# Estimates from a network trained on simulations for materials that may not exist

Formula; Symmetry; System; Theory; Remark; Result
crystalline V3TiN4 on amorphous Al2O3 with 2 O/nm² between them; -; -; ML-r²SCAN; "a learned potential made the glass; this method failed a lab check"; effective work function 4.67 eV
monoclinic ZnAs₂; -; Si-for-As substitution; ML-r2SCAN with HSE06 band edges; further charges may be stable; transition level above valence band (0/-1) 0.05 eV
CaAl2Se4; Cccm; -; ML-r2SCAN+rVV10; -; mean electron effective mass 0.58 m_e
junction between Hg₀.₁₂₅Zn₀.₅Mg₀.₃₇₅S₀.₆₈₇₅Se₀.₃₁₂₅ and Al₀.₇₅Ga₀.₂₅As₀.₈₇₅P₀.₁₂₅ on a (001) AlAs₀.₈₇₅P₀.₁₂₅ substrate; -; -; ML-HSE06 + spin-orbit coupling; this method failed a lab check; electron barrier from the first layer into the second 0.39 eV
Cs2V4O9; P42/m; -; ML-r²SCAN; -; predicted band gap 1.64 eV
NiAl(110) (Pm3̄m)/CaO(100) (Fm3̄m); -; -; ML-r2SCAN+rVV10; this method failed a lab check; work of separation 0.95 J/m²
monoclinic TaCoTe₃; No. 11; -; ML-GGA-PBEsol; -; bulk modulus 34.9 GPa
junction between AlSb and AlGaSb (43.75% Al) on a (110) GaSb substrate; -; -; ML-HSE06 + spin-orbit coupling; this method failed a lab check; electron barrier from the first layer into the second -0.08 eV
β-Al0.75In0.25GaO3/β-Al0.5Ga1.5O3 on β-AlGaO3(001); -; -; an ML model of a dielectric-dependent hybrid + spin-orbit coupling; this method failed a lab check; hole barrier from the first layer into the second 0.01 eV
orthorhombic MnBaO₂Br; No. 63; -; ML-r2SCAN+U; -; hole mass 5.1 m_e
cubic Cr; No. 229; dilute Ru impurity; ML-r²SCAN; -; heat of solution from its element 0.41 eV
Ca2Au2Zn15; R-3m; Au and Zn on each other's sites, charge: 0; ML-r²SCAN; -; energy to exchange two nearby atoms -0.15 eV